Surrogate-model predictions:

ScCo on a Si(001) substrate was studied in ML-r²SCAN with HSE06 band edges (remark: this method failed a lab check), where its p-type Schottky barrier height equals 0.92 eV. Within ML-r²SCAN+U, orthorhombic DyCu(SO4)(OH)3 (Pnma) (T/K = 300) is found to have a 100 × κ_C/(κ_P + κ_C) of 24.5.